Properties predicted by machine learning

compound, space group, case, theory, ionization potential [eV]
hexagonal CsFeO2 (cesium iron oxide), P63/mmc, (0001) face, ML-r2SCAN, 2.0
YGaS3, P61, (10-10) surface, ML-r2SCAN, 6.1